# Surrogate-model predictions for real and hypothetical materials (not calculations)

SnZn$_{2}$Rh$_{5}$ in I4/mmm, #139
functional: ML-r²SCAN
formation enthalpy: -0.34 eV per atom

β-Al0.25In0.5Ga1.25O3/β-Al1.5In0.5O3 on β-Al1.5In0.25Ga0.25O3(010)
functional: an ML model of a dielectric-dependent hybrid+SOC
remark: this method failed a lab check
conduction band offset (β-Al$_{1.5}$In$_{0.5}$O$_{3}$ relative to β-Al$_{0.25}$In$_{0.5}$Ga$_{1.25}$O$_{3}$): 1.16 eV

Ba11Ni6O3 in I4/mcm, neutral O vacancy, O-rich
functional: ML-r²SCAN
ΔE$_{f}$: 5.88 eV

CoFeBaP$_{2}$ in I$\bar{4}$m2, #119
functional: ML-r²SCAN
bulk resistivity at room temperature: 35.4 μΩ cm

PbTiO3/PbHfO3 on YSc0.25In0.75O3(001)
functional: an ML model of a dielectric-dependent hybrid+SOC
remark: this method failed a lab check
conduction band offset (PbHfO$_{3}$ relative to PbTiO$_{3}$): 0.75 eV

SnNbTi$_{3}$TaO$_{13}$ in I4/mmm, #139
functional: ML-r2SCAN and HSE06
static dielectric constant: 109

V$_{2}$AlC contact on GaSb(100)
functional: ML-r²SCAN
interfacial energy σ: 0.98 J m⁻²

MgSO$_{3}$ (magnesium sulphite) in P2$_{1}$/c, #14, oxygen interstitial (O$_\text{i}$)
functional: ML-HSE
remark: further charges may be stable
(1+/0) CTL above the VBM: 0.76 eV

AuRuFeSb in F-43m, (111) surface
functional: ML-r2SCAN+rVV10
surface energy γ: 1.08 J m⁻²

Cs$_{7}$Sb$_{4}$Cl$_{19}$ in I4mm, #107
functional: ML-r2SCAN+rVV10
K$_{0}$: 14.0 GPa

Au$_{4}$CdCu$_{2}$S$_{4}$ in Ibam, #72
functional: ML-r²SCAN
shear elastic modulus: 11.9 GPa

BaSbO$_{4}$Al in Pnma, #62
functional: ML-r²SCAN
remark: without LO-TO splitting
ω$_{max}$(Γ): 886 cm⁻¹